Surrogate-model predictions

According to estimated HSE06, interstitial vanadium diffusion in 3C-silicon carbide (charge state +2) has a migration barrier of 2.51 eV.

According to ML-predicted HSE06, a nearest-neighbor pair of a V_O vacancy and Mo in place of one Hf atom in HfO2 (space group Pca21) has a pair binding energy (Mo_Hf(0) + v_O(+1) → Mo_Hf–v_O(+1)) of 0.61 eV.